Machine-learning estimates, not calculations

1. 4H-SiC, B substituting for C paired with Re at a site normally held by C at nearest-neighbour distance: ML-HSE06 pair binding energy for a Fermi level at the conduction band's bottom 0.2 eV
2. B1 MgO, Sn on Mg's site next to interstitial Cr: ML-predicted HSE06 charge-conserving binding energy for Sn_Mg(-1) + Cr_i(0) + e⁻ → Sn_Mg–Cr_i(-2) 1.15 eV
3. sapphire (Al2O3), C on O's site next to a vacancy of Al: ML-HSE06 fixed-charge binding energy for C_O(+3) + v_Al(0) → C_O–v_Al(+3) 7.51 eV
4. bixbyite Y2O3, Ga at an Y site next to S replacing an O atom: ML-HSE06 binding energy (positive if they attract) (Ga_Y(0) + S_O(+2) → Ga_Y–S_O(+2)) 1.63 eV
5. β-Ga2O3, Sn at a Ga site beside a Si_O substitution: ML-estimated HSE06 binding energy (positive if they attract) (Si_O(-1) + Sn_Ga(+1) → Si_O–Sn_Ga(0)) 0.7 eV
6. β-Si3N4 (P63/m), nearest-neighbor pair of a Si vacancy and substitutional Ca on the Si sublattice: ML-estimated HSE06 binding energy (attraction positive) for Ca_Si(+1) + v_Si(0) → Ca_Si–v_Si(+1) 3.4 eV
7. wurtzite AlN (P63mc), Ge on Al's site next to interstitial vanadium (V, which isn't a vacancy): ML-predicted HSE06 hybrid DFT binding energy (positive if they attract) (Ge_Al(-1) + vanadium_i(0) → Ge_Al–vanadium_i(-1)) 1.4 eV
8. hexagonal La2O3, C_La-In_La pair: surrogate HSE06 complex binding energy for total charge +3 0.67 eV
9. low quartz (SiO2), nearest-neighbour pair of Sr substituting for Si and the C_O substitutional defect: estimated HSE06 binding energy (positive if they attract) (C_O(-2) + Sr_Si(-2) → C_O–Sr_Si(-4)) -2.41 eV
10. anatase (TiO2), substitutional Cu on the Ti sublattice paired with a Cl_i interstitial: ML-predicted HSE06 charge-conserving binding energy for Cu_Ti(-3) + Cl_i(-1) → Cu_Ti–Cl_i(-4) 0.41 eV
11. diamond cubic Si (Fd-3m), Co atom at an interstitial site paired with a Mn interstitial: ML-predicted HSE06 complex binding energy with E_F at mid-gap 0.08 eV
12. sphalerite-type CdTe, Cl_Te-F_Te pair: estimated HSE06 energy lowering upon pairing, Cl_Te(+1) + F_Te(-1) → Cl_Te–F_Te(0) 0.59 eV
13. C (Fd-3m), complex of Cu at an interstitial site and P at a site normally held by C at nearest-neighbour separation: estimated HSE06 binding energy (positive if they attract) (P_C(0) + Cu_i(-1) → P_C–Cu_i(-1)) 1.67 eV
14. monoclinic HfO2, complex of Hf replacing an O atom and the Hf vacancy: estimated HSE06 fixed-charge binding energy for Hf_O(+6) + v_Hf(-2) → Hf_O–v_Hf(+4) 7.95 eV
15. wurtzite ZnO, single Zn interstitial paired with one Mn atom in an interstitial position at nearest-neighbour distance: ML-estimated HSE06 binding energy (positive if they attract) (Mn_i(0) + Zn_i(+2) + e⁻ → Mn_i–Zn_i(+1)) 0.95 eV